crystal & space group & system & theory & result \\
\hline
orthorhombic PtZnCaO4 & Imma & at T = 300 K & ML-r2SCAN meta-GGA & κ_lat without phonon-isotope scattering 11 W m⁻¹ K⁻¹ \\
Rb2PbSi & I-42d & temperature: 300 & ML-r2SCAN meta-GGA & κL (avg., isotopically pure, 300 K, r2SCAN-BTE) 0.29 W m⁻¹ K⁻¹ \\
FeVO3Cl & C2/m & - & ML-r2SCAN meta-GGA & κL (avg., isotopically pure, 300 K, r2SCAN-BTE) 4 W m⁻¹ K⁻¹ \\
triclinic TiMnBa2O5 & P-1 & at T = 300 K & ML-r2SCAN meta-GGA & κ_lat without phonon-isotope scattering 2.0 W m⁻¹ K⁻¹ \\
MgC4Rh2H4Cl2 & C2/m & at 300 K & ML-r²SCAN+rVV10 & κ_lat without phonon-isotope scattering 6 W m⁻¹ K⁻¹ \\
orthorhombic GeNb2Mo4S12 & Pnnm & - & ML-r2SCAN meta-GGA & κL (avg., isotopically pure, 300 K, r2SCAN-BTE) 11 W m⁻¹ K⁻¹ \\
triclinic Ag2In3LiTe6 & P1 & at T = 300 K & ML-r²SCAN+rVV10 & κ_lat without phonon-isotope scattering 1.4 W m⁻¹ K⁻¹ \\
triclinic Fe4La8Se6S3N6 & P1 & at T = 300 K & ML-r2SCAN meta-GGA & κ_lat without phonon-isotope scattering 1.7 W m⁻¹ K⁻¹ \\
triclinic PtLa4OSe6 & P-1 & at T = 300 K & ML-r2SCAN meta-GGA & κ_lat without phonon-isotope scattering 0.9 W m⁻¹ K⁻¹ \\
Na2CaNpSe4 & P2/m & temperature: 300 & ML-r²SCAN+rVV10 & κL (avg., isotopically pure, 300 K, r2SCAN-BTE) 3.1 W m⁻¹ K⁻¹ \\
Ag2Zr6O13 & C2/m & - & ML-r2SCAN meta-GGA & κL (avg., isotopically pure, 300 K, r2SCAN-BTE) 1.9 W m⁻¹ K⁻¹ \\
orthorhombic HgZnAsO5H & Pnma & at T = 300 K & ML-r2SCAN meta-GGA & κ_lat without phonon-isotope scattering 2.0 W m⁻¹ K⁻¹ \\
tetragonal ZnCdP4 & P41 & at T = 300 K & ML-r2SCAN meta-GGA & κ_lat without phonon-isotope scattering 9 W m⁻¹ K⁻¹ \\
Mn2SnSiO6 & Cc & at 300 K & ML-r²SCAN+U & κ_lat without phonon-isotope scattering 2.9 W m⁻¹ K⁻¹ \\
rhombohedral AlAuP2Se6 & R3 & at T = 300 K & ML-r²SCAN+rVV10 & κ_lat without phonon-isotope scattering 1.0 W m⁻¹ K⁻¹ \\
Sr3Ca3TiS8 & R-3m & at 300 K & ML-r²SCAN+rVV10 & κ_lat without phonon-isotope scattering 4 W m⁻¹ K⁻¹ \\
orthorhombic Tm3LaSe3S3 & Immm & - & ML-r2SCAN meta-GGA & κL (avg., isotopically pure, 300 K, r2SCAN-BTE) 4 W m⁻¹ K⁻¹ \\
tetragonal AlBe2PN4 & P-4m2 & temperature: 300 & ML-r2SCAN meta-GGA & κL (avg., isotopically pure, 300 K, r2SCAN-BTE) 181 W m⁻¹ K⁻¹ \\
LiMgZn2AlSe5 & P3m1 & - & ML-r2SCAN meta-GGA & κL (avg., isotopically pure, 300 K, r2SCAN-BTE) 10 W m⁻¹ K⁻¹ \\
tetragonal TiMnCa3O7 & I4mm & at T = 300 K & ML-r²SCAN+U & κ_lat without phonon-isotope scattering 5 W m⁻¹ K⁻¹ \\
orthorhombic Ga4In3Al2As3P6 & Cmc21 & at T = 300 K & ML-r²SCAN+rVV10 & κ_lat without phonon-isotope scattering 22 W m⁻¹ K⁻¹ \\
CsGaZnTe3 & Cmcm & at 300 K & ML-r²SCAN+rVV10 & κ_lat without phonon-isotope scattering 0.7 W m⁻¹ K⁻¹ \\
monoclinic W3BiScMg2O15 & Cc & at T = 300 K & ML-r2SCAN meta-GGA & κ_lat without phonon-isotope scattering 3 W m⁻¹ K⁻¹ \\
Tl4CdCO5 & P2/m & - & ML-r2SCAN meta-GGA & κL (avg., isotopically pure, 300 K, r2SCAN-BTE) 0.8 W m⁻¹ K⁻¹ \\
monoclinic SnMn2CaO6 & P21 & at T = 300 K & ML-r²SCAN+U & κ_lat without phonon-isotope scattering 5 W m⁻¹ K⁻¹ \\
monoclinic Sn2Be2Sb3P & C2 & - & ML-r2SCAN meta-GGA & κL (avg., isotopically pure, 300 K, r2SCAN-BTE) 18 W m⁻¹ K⁻¹ \\
monoclinic Al2Sr3O6 & C2/c & temperature: 300 & ML-r2SCAN meta-GGA & κL (avg., isotopically pure, 300 K, r2SCAN-BTE) 2.2 W m⁻¹ K⁻¹ \\
monoclinic BaN2 & P21/c & - & ML-r²SCAN+rVV10 & κL (avg., isotopically pure, 300 K, r2SCAN-BTE) 1.7 W m⁻¹ K⁻¹ \\
Li2SnTe3 & Imm2 & at 300 K & ML-r²SCAN+rVV10 & κ_lat without phonon-isotope scattering 3 W m⁻¹ K⁻¹ \\
monoclinic Ga15Ho3Ca7S34 & Cc & temperature: 300 & ML-r2SCAN meta-GGA & κL (avg., isotopically pure, 300 K, r2SCAN-BTE) 0.7 W m⁻¹ K⁻¹ \\
chalcopyrite AlGaP2 & - & temperature: 300 & ML-r2SCAN meta-GGA & κL (avg., isotopically pure, 300 K, r2SCAN-BTE) 49 W m⁻¹ K⁻¹ \\
KRb2Sc3Mo3O15 & P21 & - & ML-r2SCAN meta-GGA & κL (avg., isotopically pure, 300 K, r2SCAN-BTE) 0.9 W m⁻¹ K⁻¹ \\